ML estimates for known or invented materials:

With ML-r2SCAN+rVV10, we obtain for Te₃S in Cmmm a smallest principal Drude plasma energy ħω_p of 8.54 eV. Calculations on Al₃ZnFe₂Au₂ in P1 with ML-DFT (r2SCAN) yield an abs((N_↑ − N_↓)/(N_↑ + N_↓)) at E_F of 0.6 %. Calculations on a neutral vacant silver site (Va_Ag) in K₂AgVAs₄ in Fddd with ML-r2SCAN+rVV10 yield a vacancy-induced change in total magnetic moment of 0.005 μB. Calculations on Mn₂AlCrIr₂O₈ in I222 with ML-DD-r2SCANH with spin-orbit coupling yield an E_g^dir − E_g (DD-r2SCANH) of 0.033 eV.